## CaSnMoO6 (P-31c, No. 163), at a temperature of 300 K
ML-DFT-r2SCAN results
κ$_{L}$ (isotopically pure): 4.1 W m-1 K-1

## La4ScAgSnS10 (Cc)
ML-r²SCAN+rVV10 results
isotopically pure average lattice thermal conductivity at 300 K (r2SCAN, BTE): 0.91 W m-1 K-1